Approximate values from a learned model

1. FeMgF4(120) slab (Cmmm), from the bulk band edges: ML-HSE ionization energy 6.19 eV
2. AlInCaO4(100) slab (Pnma), from the bulk band edges: ML-HSE ionization energy 5.14 eV
3. BaLu2GeSe4 (C2221), (001) surface, from the bulk band edges: ML-HSE ionization energy 3.60 eV
4. CaRa2B6O12(0001) slab (R-3c), from the bulk band edges: ML-r²SCAN ionization energy 5.55 eV
5. Mo4H14F2N2O10P2U2(100) slab (P-1), from the bulk band edges: ML-HSE ionization energy 5.63 eV
6. ZnCd2S3(11-20) slab (P3m1), from the bulk band edges: ML-HSE ionization energy 6.52 eV
7. Ga2CaAs2(111) slab (P2/m), from the bulk band edges: ML-r²SCAN ionization energy 3.58 eV
8. Bi2ZnCa2(101) slab (P21/c), from the bulk band edges: ML-r2SCAN+rVV10 ionization energy 3.42 eV
9. ZnGeP2(001) slab (I-42d), from the bulk band edges: ML-HSE ionization energy 5.76 eV
10. CrMn3LiO8(10-17) slab (R3m), from the bulk band edges: ML-HSE ionization energy 7.00 eV
11. Cu2Na2TeO6(001) slab (C2/m), from the bulk band edges: ML-r²SCAN ionization energy 3.04 eV
12. PdSO4(110) slab (C2/c), from the bulk band edges: ML-r²SCAN ionization energy 7.31 eV
13. RbSmGaH7 (P21), (20-1) surface, from the bulk band edges: ML-r²SCAN (remark: 4f levels left out) ionization energy 5.28 eV
14. HfTh3O8(100) slab (Pm-3m), from the bulk band edges: ML-HSE ionization energy 6.11 eV
15. GaBe3YBaS7(10-10) slab (P63mc), from the bulk band edges: ML-HSE ionization energy 6.23 eV
16. TlCo3O6 (C2/m), (20-1) surface, from the bulk band edges: ML-r²SCAN ionization energy 6.18 eV